This document contains no calculations or measurements, only machine-learned estimates of what each named method would give. Some random noise has been added.

The value we adopt for the estimated HSE06 binding energy (neutral pair relative to its separate neutral parts, positive if bound) of HfO2 (Pca21) in which a single O vacancy has captured vanadium at an interstitial site is 1.3 eV.
Density functional theory with estimated HSE06 puts the pair binding energy (neutral charge states, negative if unbound) for an extra vanadium atom between lattice sites as a nearest neighbour of O at a site normally held by Te in ZnTe at 1.5 eV.
This section concerns a pair of adjacent defects in monolayer WS2 comprising substitutional H on the S site and an adsorbed Zr atom (remark: all defects neutral), whose pair binding energy in estimated HSE06 is about 3.2 eV.
The estimated HSE06 complex binding energy (sum of the two neutral formation energies minus that of the neutral pair) for Zn substituting for Si with an extra Zr atom between lattice sites as its nearest neighbour in 3C-SiC is 4.5 eV.
Our estimated HSE06 estimate of the pairing energy (isolated neutral defects minus neutral pair, positive if bound) for the nearest-neighbour configuration of the Ni_B substitutional defect and one Pt atom in an interstitial position in BAs is 1.4 eV.
Entry for fluorite CeO2 containing the Ta interstitial and W occupying one Ce site as nearest neighbours: estimated HSE06 defect-pair binding energy (all species neutral, positive for attraction) = about 0.6 eV.
For one Ta atom in an interstitial position trapped at an empty In lattice site in zinc-blende InP (remark: all defects neutral), the pair binding energy at the estimated HSE06 level of theory is 4.5 eV.
Entry for the first-neighbour pair formed by the Mo interstitial and a single Ge atom replacing Ti in anatase TiO2: estimated HSE06 neutral complex binding energy = 0.5 eV.
Estimated HSE06 neutral-state binding energy for Te on the O sublattice directly beside the S_O substitutional defect in anatase TiO2: 1.0 eV.
The predicted pair stabilization energy (energy saved by combining two neutral defects into a neutral complex) for Nb occupying one Zn site and one C atom in place of a host Te atom on neighbouring sites in ZnTe (F-43m), using estimated HSE06, is about 3.71 eV.
In the case of ZrSiO4 (I41/amd) containing Mg at a site normally held by Si and an interstitial W atom as nearest neighbours (remark: all defects neutral), the defect-defect binding energy from estimated HSE06 is about 7.3 eV.
Question: For an extra vanadium atom between lattice sites with N on the O sublattice as its nearest neighbour in rutile SnO2, what is the defect binding energy (pair and separate parts all uncharged, positive means bound) in estimated HSE06? Answer: 3.50 eV.
The estimated HSE06 functional places the neutral complex binding energy for CaF2 (Fm-3m) containing the Ta_i defect and Sc on the Ca sublattice as nearest neighbours at -0.2 eV.
Within estimated HSE06, the neutral-pair binding energy for the Sr_Zn substitutional defect and Nb at an interstitial site side by side in zinc-blende ZnS comes to 1.0 eV.
When H occupying one Se site and substitutional Cl on the Se site in adjacent positions in the monolayer WSe2 lattice is treated with estimated HSE06, the binding energy (cost of moving the two defects far apart, all species neutral) is 1.7 eV.
System: zinc-blende ZnSe with the Sb_Se substitutional defect sitting right next to an interstitial Nb atom; functional: estimated HSE06; neutral binding energy (referenced to the two isolated neutral defects, positive if pairing is favoured): 2.8 eV.
